Approximate values: calculated results with some random noise added.

Next is a Σ5(210) grain boundary in Cu with C in hole 3, in a 2-fold cell, where approximate r2SCAN (VASP, on a learned potential's structure, cutoff ev: 450, mesh ang: 32) puts the mean segregation energy ΔE_seg per point defect at about -0.9 eV.
The approximate PBE0 prediction for the charge-state transition level (+4/+2) referenced to the VBM of V_In-N_O in InGaZnO4 (IGZO) (P2/m, monoclinic, ordered alloy phase) (remark: N_O–v_In(+4) may not be converged; N_O–v_In(+2) may not be converged) is about 1.08 eV.
Result for O_i-O_i in β-silicon nitride (remark: O_i–O_i can rearrange into a lower defect), approximate HSE level, pairing energy (energy cost of separating the pair) for neutral defects: about 1.47 eV.
Entry for monolayer BiOBr on In(101): approximate r2SCAN+rVV10 work of adhesion W_adh for rigid separation = 0.47 J/m2.
Here the ΔE relative to the closest pair (lowest found, q = +4, d = 3.79 Å) for Si on Zn's site next to a vacancy of O in wurtzite ZnO (P63mc) (remark: Si_Zn–v_O(+4) may not be converged) is given by approximate r²SCAN as about -0.11 eV.
According to approximate r2SCAN+rVV10 with HSE06 band edges, the E_c(ZrSe2) - E_c(PdSe2) for a ZrSe2/PdSe2 van der Waals heterostructure equals -0.82 eV.
